ML estimates for real and hypothetical materials (not first-principles results)

C₆H₁₂Cl₂GeTe₂ (131) [C2/m, #12] (from the bulk band edges) was studied in ML-r²SCAN+rVV10, where its ionization potential (IP) equals 4.93 eV.
Within ML-r²SCAN+U, Nd₂Mn(SeO₄)₂(TeO₃)₂ (010) [P-1, #2] (from the bulk band edges) (remark: 4f levels left out) is found to have an ionization potential (IP) of 6.33 eV.
Within ML-r2SCAN meta-GGA, CdSO₄ (010) [Cmcm, #63] (from the bulk band edges) is found to have an ionization potential (IP) of 8.67 eV.
Ba₆PtHf₂O₁₂Cl₂ (01-11) [P-3m1, #164] (from the bulk band edges) was studied in ML-HSE06 hybrid DFT, where its ionization potential (IP) equals 4.61 eV.
Sb₂SeO₂ (0001) [R-3m, #166] (from the bulk band edges) was studied in ML-r²SCAN+rVV10, where its ionization potential (IP) equals 5.07 eV.
Within ML-r2SCAN meta-GGA, the (11-1) surface of PbBiNbO5 [C2/m] (from the bulk band edges) is found to have an ionization potential (IP) of 5.11 eV.
SrAgTeF (001) [P4/nmm, #129] (from the bulk band edges) was studied in ML-r2SCAN meta-GGA, where its ionization potential (IP) equals 5.05 eV.
Within ML-r2SCAN meta-GGA, the (10-1) surface of Sn3GeO5 [P21] (from the bulk band edges) is found to have an ionization potential (IP) of 4.95 eV.
Within ML-HSE06 hybrid DFT, Mg₂Cu₃O₄I₂ (111) [I4/mmm, #139] (from the bulk band edges) is found to have an ionization potential (IP) of 6.00 eV.
The (010) surface of Na5Pr4OsO7F9 [Cc] (from the bulk band edges) was studied in ML-r2SCAN meta-GGA (remark: 4f levels left out), where its ionization potential (IP) equals 4.05 eV.
Within ML-r²SCAN+rVV10, Cs₂GeSe₃ (20-1) [C2/m, #12] (from the bulk band edges) is found to have an ionization potential (IP) of 4.36 eV.
Within ML-r²SCAN+rVV10, Ba₂P₇Br (100) [P2₁/m, #11] (from the bulk band edges) is found to have an ionization potential (IP) of 4.77 eV.
Within ML-r²SCAN+rVV10, H₅Sb₃O₁₀ (010) [P-1, #2] (from the bulk band edges) is found to have an ionization potential (IP) of 7.56 eV.
Within ML-HSE06 hybrid DFT, NaAgSnS₃ (101) [Cc, #9] (from the bulk band edges) is found to have an ionization potential (IP) of 6.04 eV.
SrAlAmO₄ (112) [I4mm, #107] (from the bulk band edges) was studied in ML-r2SCAN meta-GGA, where its ionization potential (IP) equals 3.82 eV.
AgAsSe₃ (001) [P2₁, #4] (from the bulk band edges) was studied in ML-r²SCAN+rVV10, where its ionization potential (IP) equals 5.41 eV.
The (011) surface of YTaO4 [Pnna] (from the bulk band edges) was studied in ML-HSE06 hybrid DFT, where its ionization potential (IP) equals 6.67 eV.
KPt₂S₃ (0001) [R-3m, #166] (from the bulk band edges) was studied in ML-r2SCAN meta-GGA, where its ionization potential (IP) equals 3.40 eV.
HgCoTeO₆ (021) [Cm, #8] (from the bulk band edges) was studied in ML-r²SCAN+U, where its ionization potential (IP) equals 7.12 eV.
The (101) surface of PuTiSe2O10 [Pnma] (from the bulk band edges) was studied in ML-HSE06 hybrid DFT, where its ionization potential (IP) equals 9.59 eV.
BeP₂ (101) [P4₁2₁2, #92] (from the bulk band edges) was studied in ML-HSE06 hybrid DFT, where its ionization potential (IP) equals 6.10 eV.
SrHfSnS₅ (001) [P2₁2₁2₁, #19] (from the bulk band edges) was studied in ML-HSE06 hybrid DFT, where its ionization potential (IP) equals 6.79 eV.
Within ML-r2SCAN meta-GGA, the (001) surface of SrNdCuS3 [Pnma] (from the bulk band edges) (remark: 4f levels left out) is found to have an ionization potential (IP) of 2.90 eV.
Within ML-HSE06 hybrid DFT, alpha-P₄S₃I₂ (1-10) (from the bulk band edges) is found to have an ionization potential (IP) of 6.34 eV.
Within ML-HSE06 hybrid DFT, PbTi₃O₇ (212) [P4₂/mnm, #136] (from the bulk band edges) is found to have an ionization potential (IP) of 6.69 eV.
Within ML-HSE06 hybrid DFT, LiBaAlP₂ (100) [C2/m, #12] (from the bulk band edges) is found to have an ionization potential (IP) of 3.61 eV.
The (010) surface of CaSi2O5 [P-1] (from the bulk band edges) was studied in ML-r2SCAN meta-GGA, where its ionization potential (IP) equals 7.30 eV.
The (100) surface of BaTa2S4 [Pbcm] (from the bulk band edges) was studied in ML-r2SCAN meta-GGA, where its ionization potential (IP) equals 2.29 eV.
Within ML-r2SCAN meta-GGA, the (101) surface of Sr2YO3F [P4/nmm] (from the bulk band edges) is found to have an ionization potential (IP) of 4.46 eV.
The (101) surface of ZnGeP2 [I-42d] (from the bulk band edges) was studied in ML-HSE06 hybrid DFT, where its ionization potential (IP) equals 5.07 eV.
The (100) surface of SrBi2Sb2O9 [Cmc21] (from the bulk band edges) was studied in ML-r²SCAN+rVV10, where its ionization potential (IP) equals 7.81 eV.
The (02-21) surface of NaNbO3 [R3m] (from the bulk band edges) was studied in ML-r2SCAN meta-GGA, where its ionization potential (IP) equals 7.00 eV.